Learned estimates of DFT results for materials that may not exist.

The (001) surface of CoAsTe in Pbca was studied in ML-r²SCAN, where its surface energy γ equals 0.7 J/m².
orthorhombic Ta<sub>2</sub>ON<sub>2</sub> in Pca2<sub>1</sub> was studied in ML-r²SCAN, where its compression modulus equals 296 GPa.
Within ML-r2SCAN+rVV10, orthorhombic Na<sub>5</sub>SbS<sub>4</sub>Br<sub>2</sub> in Amm2 is found to have a shear elastic modulus of 10 GPa.
Within ML-r2SCAN+rVV10 with HSE06 band edges, Re(10-10)/YCuO<sub>2</sub>(10-10) (remark: this method failed a lab check) is found to have an n-type SBH of 1.9 eV.
Within ML-HSE06, amorphous As90Mg10 oxynitride with 18% N (remark: a learned potential made the glass) is found to have an estimated E<sub>g</sub> (with band tails) of 3.5 eV.
a (301)-oriented tetragonal Ta<sub>6</sub>ThY<sub>13</sub>N<sub>22</sub> surface in I4/mmm was studied in ML-r²SCAN, where its workfunction equals 2.1 eV.
Within an ML model of a dielectric-dependent hybrid + SOC, BaZrO3/BaZr0.75Sn0.25O3 on Sr0.5Pb0.5Zr0.75Sn0.25O3(001) (remark: this method failed a lab check) is found to have a valence band offset (BaZrO<sub>3</sub> relative to BaZr<sub>0.75</sub>Sn<sub>0.25</sub>O<sub>3</sub>) of 0.0 eV.
orthorhombic PbClF in Pnma was studied in ML-HSE06, where its estimated band-gap energy equals 4.9 eV.
Te<sub>Al</sub> in tetragonal Al<sub>2</sub>CdTe<sub>4</sub> in I-4 was studied in ML-DD-RSH-CAM (remark: further charges may be stable), where its ε(0/−) − E<sub>v</sub> equals 1.4 eV.
Within ML-HSE06, H<sub>i</sub> in orthorhombic TiO<sub>2</sub> in Pbca (remark: further charges may be stable) is found to have an ε(+/0) − E<sub>v</sub> of 3.8 eV.
a (310)-oriented monoclinic Sr<sub>2</sub>CuSb<sub>2</sub>O<sub>8</sub> surface in C2/m was studied in ML-r²SCAN, where its surface energy γ equals 0.8 J/m².
I41/amd TiO2(112) on I4/mmm Na2HgO2(001) was studied in ML-r2SCAN+rVV10 with HSE06 band edges, where its valence band offset (TiO<sub>2</sub> relative to Na<sub>2</sub>HgO<sub>2</sub>) equals -2.9 eV.